# Machine-learning estimates for possibly hypothetical materials

With ML-GGA-PBEsol, we obtain for Ru3Si [P4/mmm] a K0 of 314 GPa.
With ML-r2SCAN+rVV10, we obtain for YTiNbMo2O12 [#8] a K0 of 81 GPa.
Calculations on Sc2Ag2In [Cmmm] with ML-r²SCAN yield a K0 of 81 GPa.
With ML-r2SCAN+rVV10, we obtain for Th2Mg3Cd [#194] a K0 of 57 GPa.
Calculations on LiZn40Au15 [#1] with ML-r²SCAN yield a K0 of 106 GPa.
With ML-r2SCAN+rVV10, we obtain for Cs8Na2In2OSe7 [#1] a K0 of 17 GPa.
With ML-r²SCAN, we obtain for Sc2Rh3Pb2 [#139] a K0 of 57 GPa.
Calculations on GeWO4 [#198] with ML-r²SCAN yield a K0 of 16 GPa.
Calculations on CaC [#12] with ML-r2SCAN+rVV10 yield a K0 of 34 GPa.
With ML-r2SCAN+rVV10, we obtain for SiAs2Se7 [P63mc] a K0 of 20 GPa.
Calculations on La5Tb5As8P2 [#23] with ML-r2SCAN+rVV10 yield a K0 of 78 GPa.
Calculations on Ti2Mn2RhIrTa2 [P-4m2] with ML-r²SCAN yield a K0 of 244 GPa.